Approximate values from a learned model for known or invented materials:

We ran ML-r2SCAN meta-GGA on MoSi12As6 (space group R-3) and found that its net magnetization is 0.00 μB per atom.
We ran ML-r2SCAN meta-GGA on In2TiCN2 (space group P-3m1) and found that its net magnetization is 0.00 μB per atom.
When SnV2I6 (space group P-31m) is calculated with ML-r2SCAN+rVV10, the net magnetization is 0.00 μB per atom.
We ran ML-r2SCAN+U on TlCo(SeO4)2 (space group P-3) and found that its net magnetization is 0.09 μB per atom.
When Ca2Zr7O16 (space group R-3) is calculated with ML-r2SCAN meta-GGA, the net magnetization is 0.00 μB per atom.
We ran ML-r2SCAN meta-GGA on Np2Pt2In (space group R-3m) and found that its net magnetization is 0.00 μB per atom.
When Zr9Tc4S (space group P6_3/mmc) is calculated with ML-r2SCAN meta-GGA, the net magnetization is 0.00 μB per atom.
When Nb10Ca14InSn7H2 (space group Cmmm) is calculated with ML-r2SCAN meta-GGA, the net magnetization is 0.00 μB per atom.